Neural-network predictions for real and hypothetical materials:

La2YCoO (P4/mmm, No. 123)
functional: ML-r²SCAN
least unscreened plasma energy over polarisations: 3.0 eV

Fe10Pt6C (C2/m)
functional: ML-r²SCAN
least unscreened plasma energy over polarisations: 3.4 eV

Sc2Ir2Sn (P4/mbm)
functional: ML-r²SCAN
least unscreened plasma energy over polarisations: 4.0 eV

Sr3Pd8Sb (R3m, No. 160)
functional: ML-r²SCAN
least unscreened plasma energy over polarisations: 2.2 eV

Sm6Sr5Mn (Cmmm)
functional: ML-r²SCAN
least unscreened plasma energy over polarisations: 1.5 eV

Pt4Ni2Zn3 (P-3m1, No. 164)
functional: ML-r²SCAN
least unscreened plasma energy over polarisations: 4.0 eV

AuZn6Cu12 (R-3, No. 148)
functional: ML-r²SCAN
least unscreened plasma energy over polarisations: 7.3 eV

Ca8Cd2In (C2/m, No. 12)
functional: ML-r²SCAN
least unscreened plasma energy over polarisations: 2.0 eV

Y2Pd3Be4 (Cmce, No. 64)
functional: ML-r²SCAN
least unscreened plasma energy over polarisations: 2.8 eV

Pd5TeAs (P4/mmm, No. 123)
functional: ML-r²SCAN
least unscreened plasma energy over polarisations: 4.3 eV

Al5Au3Sn (P63/mcm)
functional: ML-r²SCAN
least unscreened plasma energy over polarisations: 5.4 eV

Y6Ni3As2Pt (Fmm2, No. 42)
functional: ML-r²SCAN
least unscreened plasma energy over polarisations: 1.6 eV

PtZnBi (I4/mmm, No. 139)
functional: ML-r²SCAN
least unscreened plasma energy over polarisations: 4.8 eV

Y2Ir2In3 (C2/m, No. 12)
functional: ML-r²SCAN
least unscreened plasma energy over polarisations: 3.3 eV

Y5Hf10SnN13 (Pm, No. 6)
functional: ML-r²SCAN
least unscreened plasma energy over polarisations: 2.4 eV

Ba2IrPtN (P4/mmm, No. 123)
functional: ML-r2SCAN+rVV10
least unscreened plasma energy over polarisations: 1.2 eV

RhMn5Al2 (I4/mmm)
functional: ML-r²SCAN
least unscreened plasma energy over polarisations: 2.6 eV

HfYZn6 (P-6m2, No. 187)
functional: ML-r²SCAN
least unscreened plasma energy over polarisations: 4.0 eV

Dy2Ta3Si4 (P21/c)
functional: ML-r²SCAN
least unscreened plasma energy over polarisations: 2.4 eV

Ca2PdSn (P21/m)
functional: ML-r²SCAN
least unscreened plasma energy over polarisations: 1.2 eV

La2Fe3Sn5 (P4/mnc, No. 128)
functional: ML-r²SCAN
least unscreened plasma energy over polarisations: 1.8 eV

Sc8AsIn3S3 (R-3m, No. 166)
functional: ML-r²SCAN
least unscreened plasma energy over polarisations: 2.0 eV

Sc2Mg13 (C2/m)
functional: ML-r²SCAN
least unscreened plasma energy over polarisations: 3.6 eV

Sr2Pd4Ge3In (P-4m2)
functional: ML-r²SCAN
least unscreened plasma energy over polarisations: 3.7 eV

Ba3Au8In4 (C2/m, No. 12)
functional: ML-r²SCAN
least unscreened plasma energy over polarisations: 2.9 eV

LaCrGe2 (Immm, No. 71)
functional: ML-r²SCAN
least unscreened plasma energy over polarisations: 1.6 eV

Pr2Co7Si3 (P63/mmc, No. 194)
functional: ML-r²SCAN
least unscreened plasma energy over polarisations: 1.9 eV

ordered Ti0.5Hf0.5Ag3 (Pmm2, No. 25)
functional: ML-r²SCAN
least unscreened plasma energy over polarisations: 2.9 eV

Sr3La9Ga5Rh6 (P-62m)
functional: ML-r²SCAN
least unscreened plasma energy over polarisations: 1.5 eV

SrRh2Ge2 (I4/mmm, No. 139)
functional: ML-r²SCAN
least unscreened plasma energy over polarisations: 3.6 eV

TaCo2W2Mo4 (C2/m, No. 12)
functional: ML-r²SCAN
least unscreened plasma energy over polarisations: 3.9 eV

TiNbSc2 (P4/mmm)
functional: ML-r²SCAN
least unscreened plasma energy over polarisations: 3.1 eV